ML estimates for real and hypothetical materials

Task: estimate the ML-DFT-r2SCAN result for La6Rh3Sn (I4/mcm).
Answer: shear modulus μ 14.1 GPa

Q: What does ML-r2SCAN+rVV10 give for Ag3 Dy2 Po5 Rb1 (Cmcm) (remark: 4f levels left out)?
A: The estimated E_gap is 0.84 eV.

Q: What does ML-r2SCAN+U give for CoV(PO4)2 (P21/m)?
A: The m_h* is 7.9 m0.

Q: What does ML-r2SCAN+rVV10 give for Cu3Au(111) on YAlO3(100) (orthorhombic perovskite structure) (remark: this method failed a lab check)?
A: The work of separation W_sep is 1.12 J/m2.

Q: What does ML-DFT-r2SCAN give for the (100) surface of In1 Mn3 (Pm-3n)?
A: The workfunction is 4.05 eV.

Task: estimate the ML-DFT-r2SCAN result for the (11-20) surface of MgPt2Gd (P63/mmc).
Answer: workfunction 3.77 eV

Q: What does ML-r2SCAN+rVV10 give for monoclinic SrNb2O6 (010) with a zircon-type CaCrO4 (101) overlayer, coincidence cell 2 (remark: this method failed a lab check)?
A: The work of separation W_sep is 0.90 J/m2.

Q: What does ML-r2SCAN+rVV10 give for Na2Pb3S4 (C2/c)?
A: The m_h* is 0.68 m0.

Task: estimate the ML-DFT-r2SCAN result for Ca12 Ga1 Pt6 (Im-3).
Answer: bare plasma frequency ω_pl 2.05 eV

Task: estimate the ML-DFT-HSE06 result for Y5Sn2Bi2 (Cmce).
Answer: estimated E_gap 0.00 eV

Task: estimate the ML-DFT-r2SCAN result for LaC2 on β-Ga2O3(001).
Answer: γ_int -1.84 J/m2

Q: What does ML-DFT-r2SCAN give for the (321) surface of Ge15 Se16 Sn1 (Im-3m)?
A: The γ_surf is 0.18 J/m2.